Rough figures, taken from calculations and perturbed at random

Task: estimate the approximate HSE06 result for a pair made of a substitutional Zr impurity at the Hf site and a Li interstitial defect in baddeleyite-type HfO2 (remark: some electrons of Zr_Hf–Li_i(0) may be the host's own).
Answer: association energy (isolated defects minus complex) for Zr(Hf)^{0} + Li(i)^{0} ⇌ (Zr(Hf)-Li(i))^{0} 0.54 eV